Estimates, from a fitted model

Columns: ML-estimated lattice component of the thermal conductivity [W/(m K)]; ML-estimated formation energy [eV atom⁻¹]; ML-estimated total thermal conductivity [W/(m K)]; ML-estimated Debye θ [kelvins]
BiGeO₃ 2.01, -1.54, 2.44, 298
Sc₂ZnSe₀.₁S₃.₉ 5.4, -1.83, 3.21, 366